Estimates, from a fitted model

# ML-estimated thermal conductivity [W/(cm K)]
FeGeTe3, 0.0166
Mg₅Sn₁₆Pd₁₀ intermetallic, 0.197
CaHfTlF7, 0.0095
lithium silver telluride Li₃AgTe₂, 0.0128
AsMnSe₃, 0.0341
thallium palladium bromide Tl₄Pd₃Br₁₀, 0.0056
SO, 0.0433
Ag₂Ga₂Se₃Te, 0.0073